Approximate values: calculated results with some random noise added.

With exchange and correlation described by approximate r2SCAN+rVV10 with HSE06 band edges, the ΔEv (ZnO relative to KCuO2) for ZnO(10-10) [P63mc]/KCuO2(110) [Cmcm] is 1.4 eV.
Checked the approximate r2SCAN+rVV10 with HSE06 band edges ΔEv (NdN relative to Sr3Sn2O7) for NdN(100) [Fm-3m]/Sr3Sn2O7(100) [Cmcm] (remark: 4f levels left out) and got about 2.63 eV.
At the approximate r2SCAN+rVV10 with HSE06 band edges level, the ΔEv (AgI relative to Ca2Si) for AgI(100) [F-43m]/Ca2Si(100) [Pnma] is -1.1 eV.
Here the ΔEv (Li3NbO4 relative to ErAuSn) for I-43m Li3NbO4(110) on F-43m ErAuSn(110) (remark: 4f levels left out) is given by approximate r2SCAN+rVV10 with HSE06 band edges as -4.39 eV.
The entry for SiO2(100) [P41212]/BAs(110) [F-43m] records the approximate r2SCAN+rVV10 with HSE06 band edges ΔEv (SiO2 relative to BAs) as about -4.15 eV.
Turning to ZrO2(101) [P42/nmc]/MoS2(0001) [P63/mmc], the approximate r2SCAN+rVV10 with HSE06 band edges ΔEv (ZrO2 relative to MoS2) amounts to -2.4 eV.
Our approximate r2SCAN+rVV10 with HSE06 band edges estimate of the ΔEv (CaMnO3 relative to ZnSnF6) for Pnma CaMnO3(010) on R-3 ZnSnF6(01-12) is 2.14 eV.
The value we adopt for the approximate r2SCAN+rVV10 with HSE06 band edges ΔEv (YPO4 relative to SrZnO2) of YPO4(100) [I41/amd]/SrZnO2(001) [Pnma] is about -0.5 eV.
What does approximate r2SCAN+rVV10 with HSE06 band edges give for the ΔEv (ZrO2 relative to K3OI) of ZrO2(100) [Pca21]/K3OI(100) [Pm-3m]? -1.02 eV.
Our approximate r2SCAN+rVV10 with HSE06 band edges estimate of the ΔEv (Sr3SiO5 relative to MoS2) for P4/ncc Sr3SiO5(110) on P63/mmc MoS2(0001) is about 0.25 eV.
For SrTiO3(100) [Pm-3m]/OsAl2(001) [I4/mmm], the ΔEv (SrTiO3 relative to OsAl2) at the approximate r2SCAN+rVV10 with HSE06 band edges level of theory is -3.2 eV.
The approximate r2SCAN+rVV10 with HSE06 band edges result for the ΔEv (SrSnO3 relative to Ga2AsP) of SrSnO3(001) [Pnma]/Ga2AsP(100) [P-4m2] [zincblende (110)] is -3.07 eV.
